Surrogate-model predictions

According to estimated HSE06, Ta on Hf's site next to Ti on Hf's site in monoclinic HfO2 [P21/c] (remark: shallow levels aren't counted) has an ε(2-/3-) − E_v of 5.63 eV.

According to ML-predicted HSE06, Cl on C's site next to interstitial Ni in 4H-SiC [P63mc] has a binding energy E_b (> 0 is attractive) for Cl_{C}²⁺ + Ni_{i}⁰ → (Cl_{C}-Ni_{i})²⁺ of 0.96 eV.

At the ML-predicted HSE06 level, a pair made of a cadmium atom occupying a zirconium lattice site and a boron atom occupying a hafnium lattice site in HfZrO4 [Pc, No. 7] (an ordered alloy) shows a binding energy E_b (> 0 is attractive) for B_{Hf}⁺ + Cd_{Zr}⁰ → (B_{Hf}-Cd_{Zr})⁺ of 1.45 eV.

According to estimated HSE06, C on Al's site next to C on Al's site in theta-Al2O3 [C2/m] (remark: shallow levels aren't counted) has an ε(2+/0) − E_v of 3.2 eV.

At the ML-estimated HSE06 level, a pair made of a tellurium substitutional and an arsenic substitutional in Ge shows a binding energy E_b (> 0 is attractive) for neutral defects of 0.29 eV.

According to ML-predicted HSE06, Zn on Ga's site next to interstitial vanadium (V, which isn't a vacancy) in wurtzite GaN [P63mc] has a binding energy E_b (> 0 is attractive) for neutral defects of 3.57 eV.

According to surrogate HSE06, a pair made of a nickel interstitial defect and a lanthanum atom occupying a gallium lattice site in monoclinic Ga2O3 has a binding energy E_b (> 0 is attractive) for La_{Ga}⁰ + Ni_{i}⁺ → (La_{Ga}-Ni_{i})⁺ of 0.07 eV.

According to ML-HSE06, a pair made of a nitrogen interstitial defect and an yttrium atom occupying an indium lattice site in c-In2O3 has a binding energy E_b (> 0 is attractive) for Y_{In}⁰ + N_{i}⁺ → (Y_{In}-N_{i})⁺ of 0.3 eV.

According to ML-estimated HSE06, a pair made of an iron interstitial defect and a platinum substitutional in Si (remark: shallow levels aren't counted) has a donor ionization energy (+/0) of 0.68 eV.

At the ML-r²SCAN level, S migration by the interstitial mechanism in ZrO2 [P42/nmc] (tetragonal, charge +2) shows a migration barrier of 1.5 eV.

At the ML-predicted r²SCAN level, P_{i} diffusion in bulk 2H-MoS2 [P6_3/mmc, No. 194] (-1 charge state) shows a migration barrier of 0.98 eV.

At the ML-estimated HSE06 level, a pair made of a nitrogen interstitial defect and an iron interstitial defect in GaP shows a binding energy E_b (> 0 is attractive) for neutral defects of 1.33 eV.

According to ML-estimated HSE06, a pair made of an iron interstitial defect and a beryllium atom occupying a gallium lattice site in GaAs has a binding energy E_b (> 0 is attractive) for p-type limit, E_F = E_v of 0.53 eV.

At the ML-HSE06 level, a pair made of the boron vacancy and a fluorine atom occupying a nitrogen lattice site in h-BN [P6_3/mmc, No. 194] shows a binding energy E_b (> 0 is attractive) for F_{N}²⁺ + V_{B}⁻ → (F_{N}-V_{B})⁺ of 4.97 eV.